Estimates from a network trained on simulations for materials that may not exist (not first-principles results):

orthorhombic Be₅TiN₄ (Pbcm), neutral Be vacancy, Be-rich
functional: ML-r2SCAN meta-GGA
E_f: 0.29 eV

cubic xenon(100)/hexagonal molybdenum ditelluride (0001) junction
functional: ML-r2SCAN+rVV10
remark: this method failed a lab check
W_sep: 0.16 J/m^2

Ag2BeGeSe4 (I-4), Ho on Ag's site
functional: ML-r2SCAN with HSE06 band edges
remark: further charges may be stable; 4f levels left out
trap level Et − Ev (+/0): 1.24 eV

Zr2Cu on CdTe(001)
functional: ML-r2SCAN meta-GGA
interface energy: -0.10 J/m^2

body-centered cubic niobium(100)/half-Heusler yttrium platinum antimonide (110) junction
functional: ML-r2SCAN+rVV10
remark: this method failed a lab check
W_sep: 2.72 J/m^2

Ti6CSr2 (P-31m)
functional: ML-DFT (PBEsol)
predicted band gap: 0.00 eV

bilayer PdS2Br2
functional: ML-r2SCAN+rVV10
remark: this method failed a lab check
work of separation W_sep: 0.261 J/m^2

tetragonal AlInAs₂(100) [zincblende (110)] on tetragonal copper aluminum disulfide (110)
functional: ML-r2SCAN+rVV10 with HSE06 band edges
VBM of AlInAs₂ relative to CuAlS₂: 0.84 eV

amorphous Ti83Hf17 oxide
functional: ML-r2SCAN+rVV10
remark: a learned potential made the glass
ΔE_form: -3.38 eV/atom

tetragonal AlSnO₂ (I4/mmm)
functional: ML-r2SCAN+rVV10
predicted band gap: 0.00 eV

calcium stannate/sodium niobate interface on CaZr₀.₅Ge₀.₅O₃(001)
functional: an ML model of a dielectric-dependent hybrid with spin–orbit coupling
remark: this method failed a lab check
VBM of CaSnO₃ relative to NaNbO₃: -0.69 eV

a-Fe-Ca-W (21 at.% Ca and 7 at.% W, balance Fe)
functional: ML-r2SCAN meta-GGA
remark: a learned potential made the glass
ΔE_form: 0.26 eV/atom

InAlP (In fraction 0.3125)/gallium arsenide interface on GaAs₀.₇₅Sb₀.₂₅(001)
functional: ML-HSE06 with spin–orbit coupling
remark: this method failed a lab check
VBM of In₀.₃₁₂₅Al₀.₆₈₇₅P relative to GaAs: -0.77 eV

LaCo2F7 (Pnma)
functional: ML-r2SCAN+U
remark: without LO-TO splitting
highest Γ-point phonon frequency: 517 1/cm

tetragonal Na₆Ca₃Ta₃Br₁₉ (P4₁)
functional: ML-r2SCAN+rVV10
formation energy from the elements: -1.62 eV/atom

orthorhombic MgHfSe₃ (Fddd)
functional: ML-r2SCAN+rVV10
predicted band gap: 1.17 eV